Estimates for ideal, clean interfaces

| Compound | Method | Remark | Work of separation [J/m²] |
|---|---|---|---|
| Im-3m Nb(110)/I41/amd ScVO4(101) interface | surrogate r2SCAN+rVV10 | this method failed a lab check: work of separation | 2.4 |
| P63/m Ti3Se4(10-10)/I-42d SiO2(100) interface | surrogate r2SCAN+rVV10 | this method failed a lab check: work of separation | 2 |
| P63/mcm Ta5N6(10-10)/Pm-3n Nb3Ge(100) interface | surrogate r2SCAN+rVV10 | - | 4.7 |
| I4/mcm Nb5Ge3(110)/P2/c Lu2WO6(101) interface | surrogate r2SCAN+rVV10 | this method failed a lab check: work of separation | 2.4 |
| P-31m Ta2N(11-2-1) on P-3m1 PdTe2(0001) | surrogate r2SCAN+rVV10 | - | 2.2 |
| Pm-3m VRh3(100)/Pnma IrSi(011) interface | surrogate r2SCAN+rVV10 | - | 4.2 |
| Fm-3m Ag(110)/P63/mmc Zr2InN(0001) interface | surrogate r2SCAN+rVV10 | - | 2.9 |
| P21/c MoO2(100)/P21 Te2O5(10-1) interface | surrogate r2SCAN+rVV10 | this method failed a lab check: work of separation | 2.6 |
| Fd-3m Lu2Sn2O7(110)/C2221 Y3TaO7(100) interface | surrogate r2SCAN+rVV10 | - | 1.4 |